These calculated values have been blurred a little, so none is exact

[approximate HSE06] ordered Hf0.5Zr0.5O2 in Pc, #7, complex formed by Al substituting for Zr and Ga substituting for Hf, ordered alloy structure: E_b ((Al_Zr–Ga_Hf)^{-2} formed from Al_Zr^{-1} + Ga_Hf^{-1}, positive if bound) = 0.42 eV